Estimates, from a fitted model

For each compound: ML-estimated highest optical phonon frequency [cm⁻¹]; ML-estimated formation enthalpy [eV per atom]; ML-estimated Vickers hardness [GPa]; ML-estimated volume per atom [Å³]; ML-estimated Debye temperature [kelvin]
Gd2Al3Sn4 270 -0.47 2.65 24 248
Lu0.2Er0.8MnO3 690 -3.03 14.2 11.8 446
K2ZrGe2 280 -0.40 2.48 29 217
CsKPdC2 1800 -0.07 2.29 27 189
InFe3(BiO3)4 660 -1.49 4.95 13.3 308
Zn0.88Mg0.12O 590 -1.95 5.2 12.0 434
Hf0.99Zr0.01SiO4 1000 -3.57 18.9 10.7 620
AgV4O 500 -0.65 6.9 12.9 385
Ca2TeW2NiO12 900 -2.23 5.8 11.9 400
TiFO 640 -3.38 8.3 11.2 527
MgNi2Se4 280 -0.57 2.66 18.8 253
BaAlTaO5 960 -3.33 8.1 14.0 400
CaIr0.54Pt0.46O3 680 -1.89 10.0 11.4 387
ScO3 [C2/m] 1000 -2.47 6.4 10.7 592
LaFe3(DyO3)4 680 -3.08 8.4 12.3 442
CsCuF3 520 -2.37 2.09 17.0 228
K2PdN2 1100 -0.20 2.47 19.8 266
ErNdSb 160 -1.05 2.68 29 221
CeC12 1700 -0.05 26.4 9.3 754
Sr(HS)2 3100 -1.10 1.21 20 236
Tl2RuO3 620 -0.93 2.55 17.3 176
La2C2.466O0.1 1100 -0.49 6.7 18.7 312
SrZrGe3O9 910 -2.59 7.1 14.4 430
Li2Ca(WO4)2 910 -2.56 4.52 12.0 365